Estimated by a model fitted to DFT

Q: What does surrogate HSE06 give for substitutional La on the Si site adjacent to the Mn_i defect in Si2N2O [Cmc21] (remark: shallow levels aren't counted)?
A: The thermodynamic 0/-1 level above the valence band is 4.77 eV.

Q: What does estimated HSE06 give for Y substituting for Sn directly beside substitutional P on the Sn site in rutile SnO2?
A: The binding energy (positive if they attract) (between neutral defects) is 3.04 eV.

Task: estimate the surrogate HSE06 result for the nearest-neighbour pair of As occupying one N site and P substituting for Ga in hexagonal GaN.
Answer: binding energy of the 0 complex 1.09 eV

Task: estimate the ML-HSE06 result for Cd substituting for In next to W substituting for Zn in crystalline InGaZnO4, with Ga and Zn ordered in rows.
Answer: binding energy (positive if they attract) (Cd_In(-1) + W_Zn(+4) → Cd_In–W_Zn(+3)) 1.17 eV

Task: estimate the ML-estimated r2SCAN result for the +1 state of diffusing Mn interstitials in InP [F-43m] (zinc-blende).
Answer: activation energy for migration 0.66 eV

Q: What does ML-HSE06 give for a complex of iron substituting for aluminum and titanium replacing an aluminum atom in α-Al2O3 (remark: shallow levels aren't counted)?
A: The ε(0/-1) measured down from the conduction band edge is 3.56 eV.

Q: What does ML-predicted HSE06 give for the H_i defect next to a single Y atom replacing W in 2H-WS2 [P63/mmc]?
A: The neutral-state association energy is 2.03 eV.

Task: estimate the ML-predicted HSE06 result for interstitial N beside a B atom occupying a Hf site in monoclinic HfO2 [P21/c].
Answer: association energy for B_Hf(-1) + N_i(-1) → B_Hf–N_i(-2) 1.1 eV

Q: What does ML-r2SCAN give for Br on interstitial sites in charge state +1 in Sc2O3 (bixbyite)?
A: The hopping barrier for long-range diffusion is 1.57 eV.

Q: What does surrogate HSE06 give for Ta in place of one Y atom next to substitutional Y on the O sublattice in cubic Y2O3?
A: The binding energy for Ta_Y(-2) + Y_O(-1) → Ta_Y–Y_O(-3) is 1.82 eV.

Task: estimate the ML-predicted HSE06 result for the Na_Si-V_O complex in α-quartz SiO2 [P3221] (remark: shallow levels aren't counted).
Answer: +1/-1 charge-state transition energy above the VBM 2.76 eV

Task: estimate the ML-predicted HSE06 result for Co(i)^+1 in ZnS (zinc-blende).
Answer: long-range migration barrier 0.63 eV

Task: estimate the surrogate HSE06 result for the Hf_Zr-Se_O complex in monoclinic ZrO2.
Answer: energy lowering upon pairing, Hf_Zr(0) + Se_O(0) → Hf_Zr–Se_O(0) -0.01 eV

Task: estimate the surrogate HSE06 result for a nearest-neighbor pair of a Cu_i interstitial and sulfur in place of one oxygen atom in cubic In2O3.
Answer: stabilization energy of the pair in S_O(0) + Cu_i(+1) → S_O–Cu_i(+1) 0.41 eV

Task: estimate the ML-r2SCAN result for H atom at an interstitial site with charge +1 in ZnTe (zinc-blende).
Answer: activation energy for migration 0.49 eV

Task: estimate the ML-predicted r2SCAN result for Zn migration by the vacancy mechanism in TiO2 [I41/amd] (anatase, on Ti's site, paired with a vacancy of Ti, charge -4).
Answer: migration barrier 2.25 eV

Q: What does ML-estimated HSE06 give for interstitial B [+3] in Si3N4 [P63/m] (β-phase)?
A: The migration barrier is 0.66 eV.

Task: estimate the surrogate r2SCAN result for Ba_Ti–V_Ti pair in TiSi2 [Fddd] (C54).
Answer: rate-limiting migration barrier 3.74 eV

Q: What does ML-predicted r2SCAN give for interstitially diffusing Au in the 0 charge state in diamond?
A: The energy barrier for diffusion (excluding formation) is 4.69 eV.

Task: estimate the ML-HSE06 result for Fe(i) in charge state +3 in Si [Fd-3m] (diamond-cubic).
Answer: migration barrier 1 eV

Task: estimate the ML-predicted HSE06 result for interstitial C next to interstitial H in wurtzite AlN [P63mc] (remark: shallow levels aren't counted).
Answer: (+3/+1) level measured from the valence band maximum 1 eV

Q: What does ML-HSE06 give for the -1 state of the N interstitial in zinc-blende GaP?
A: The migration barrier is 1.58 eV.

Task: estimate the ML-predicted HSE06 result for the O interstitial in the first coordination shell of Mo occupying one La site in hexagonal La2O3.
Answer: binding energy (positive if they attract) (Mo_La(-1) + O_i(-2) → Mo_La–O_i(-3)) 0.39 eV

Q: What does ML-predicted HSE06 give for a complex of one Ta atom in place of a host Be atom and the O vacancy at nearest-neighbour separation in wurtzite BeO [P63mc]?
A: The binding energy (positive if they attract) (Ta_Be(+2) + v_O(+1) → Ta_Be–v_O(+3)) is 1.39 eV.